Approximate values from a learned model for materials that may not exist (not calculations).

When LiSrGaAs2 (C2/m, #12) is calculated with ML-r2SCAN shifted to the HSE06 gap, the ideal solar cell efficiency for a 0.5 μm thick absorber with direct absorption only is 24.8 %.
When Mg3Ga3N5 (P-1, #2) is calculated with ML-r2SCAN shifted to the HSE06 gap, the ideal solar cell efficiency for a 0.5 μm thick absorber with direct absorption only is 11.6 %.
When Dy3NiGaS7 (P6_3, #173) is calculated with ML-r2SCAN shifted to the HSE06 gap, the ideal solar cell efficiency for a 0.5 μm thick absorber with direct absorption only is 5.0 %.
We ran ML-r2SCAN+U shifted to the HSE06 gap on Ca14NiMoO16 (Pmmm, #47) and found that its ideal solar cell efficiency for a 0.5 μm thick absorber with direct absorption only is 13.5 %.